At the ML-DFT-r2SCAN level, triclinic Y4N2Te2O in P-1 shows a second-order elastic constant C44 of 37.9 GPa.
At the ML-r²SCAN+rVV10 level, Ca2InBi5 in I4/mmm shows a second-order elastic constant C44 of 11.0 GPa.